(010)-oriented orthorhombic Mg₃Ca₅Te₂O₁₄ surface (C222₁) by ML-DFT (r2SCAN) -> ionization energy 5.44 eV
(011)-oriented orthorhombic ScYTe₃ surface (Cmcm) by ML-DFT (r2SCAN) -> ionization energy 5.48 eV
(110)-oriented orthorhombic TlNaSe₃ surface (Cmc2₁) by ML-r²SCAN+rVV10 -> ionization energy 4.71 eV
(213̄0)-oriented hexagonal KAsAl₂SnP₄ surface (P6₃mc) by ML-r²SCAN+rVV10 -> ionization energy 4.42 eV
(110)-oriented cubic RhThTe surface (F4̄3m) by ML-DFT (r2SCAN) -> ionization energy 3.42 eV
(0001)-oriented trigonal Ca₂TeI₂ surface (P3̄m1) by ML-r²SCAN+rVV10 -> ionization energy 6.31 eV
Ba2GeS4 (Pnma), (001) surface by ML-r²SCAN+rVV10 -> ionization energy 4.75 eV
(010)-oriented orthorhombic VB₂O₄ surface (Pbcn) by ML-r²SCAN+U -> ionization energy 4.04 eV
(112̄2)-oriented hexagonal BaCO₃ surface (P6₃/mmc) by ML-DFT (r2SCAN) -> ionization energy 5.01 eV
K2Hg2ZnS4 (P-31m), (20-21) surface by ML-r²SCAN+rVV10 -> ionization energy 4.89 eV
(11̄1)-oriented triclinic AcRb₃ClO₅ surface (P1̄) by ML-DFT (r2SCAN) -> ionization energy 3.02 eV
(111)-oriented orthorhombic InBiLa₂S₆ surface (Ibca) by ML-DFT (r2SCAN) -> ionization energy 5.72 eV